Estimates for ideal, clean interfaces

Compound	Functional	Remark	Result
D88 Ti5Si3(0001)/monoclinic SrSiO3(10-1)	ML-r2SCAN+rVV10	this method failed a lab check: work of separation	interface separation energy 1.23 J m-2
La(001) on top of MgWO4(010)	ML-r2SCAN+rVV10	this method failed a lab check: a work of adhesion's change between two substrates	work of interfacial separation per unit area 1.39 J m-2